Estimates, from a fitted model

fwiw the ML-estimated energy of formation of YRhO3 is -2.5 eV/atom

yeah Cr3Bi2 (P-3m1) has an ML-estimated ΔH_f of 0.16 eV per atom